Approximate values from a learned model for possibly hypothetical materials (not first-principles results).

Calculations on tetragonal CsTlSe in P4/nmm with ML-r2SCAN+rVV10 yield an effective mass of holes in the c direction of 1.22 m0.
Calculations on a (11-1) slab of monoclinic Ni3MnO2(BO3)2 in C2/m with ML-r2SCAN+U yield a direction-averaged surface stress (tensile positive) of 0.92 N/m.
Calculations on monoclinic Ac2Bi4Te3O6 in P21 with ML-HSE06+D3 yield a volume per atom of 22.0 A^3/atom.
With ML-DFT (r2SCAN), we obtain for tetragonal Ca2Co in I4/mmm an electrical resistivity times electron mean free path (ρ·λ) for transport along the best axis of 36.5 ×10⁻¹⁶ Ω m².
Calculations on Cs6Ni3Se2S4 in P212121 with ML-r2SCAN+rVV10 and HSE06 yield a frequency ω of the strongest infrared-active mode of 338 1/cm.
Calculations on rhombohedral Ba2CuGa in R3m with ML-DFT (r2SCAN) yield an interband imaginary permittivity ε″ at 1.5 eV of 18.9.
With ML-DFT (r2SCAN), we obtain for hexagonal CsMgP3O9 in P-6c2 a magnitude of the piezoelectric charge constant under hydrostatic pressure of 0.03 pC/N.
Calculations on rhombohedral GdEr3Si12B4 in R3m with ML-DFT (r2SCAN) yield a reflectance at 450 nm of 49.6 %.
Calculations on Y6In5Al in Cmmm with ML-DFT (r2SCAN) yield a lightness (L*) of 82.3.
With ML-DFT (r2SCAN), we obtain for monoclinic KNaGdScS4 in P2/m a speed of sound (longitudinal) of 5.15 km/s.
Calculations on monoclinic CaNbCu11 in C2/m with ML-DFT (r2SCAN) yield an interband imaginary permittivity ε″ at 5 eV of 5.79.
With ML-DFT (r2SCAN), we obtain for the (100) surface of Nb5Cu2Bi3O19 in Cmcm (from the bulk band edges) an EA of 5.27 eV.